Source of all values: a machine-learned model estimating the named method's output, not calculations or measurements. Some random noise has been added.

The surrogate r2SCAN number for the interfacial segregation energy of Si on a host lattice site in the interfacial region of CaGe/Ge(110) (remark: an idealized interface) is 0.3 eV.
The surrogate r2SCAN data give the bulk-to-interface transfer energy (dopant energy at the best interface site minus that in the semiconductor) for S occupying one Ge site in the interfacial region of Ag/Ge(111) (remark: an idealized interface) as -1.52 eV.
In the surrogate r2SCAN description of Pt2Si on Si(110) with interstitial Li at the interface (remark: an idealized interface), the interface segregation energy is about -0.8 eV.
We report the surrogate r2SCAN+rVV10 relaxed separation energy per unit area for Ru(0001) on rutile-type TiO2(110) with 1.0e15 atoms/cm² of H between them (remark: this method failed a lab check: a work of adhesion's change between two substrates) as about 1.10 J/m².
Applied to the Se-on-Si substitution at the V3Ge (relaxed from COD 1538974)/Si(110) interface (remark: an idealized interface), surrogate r2SCAN gives the dopant segregation energy (best interface site relative to the semiconductor interior, negative if the interface is preferred) as -1.8 eV.
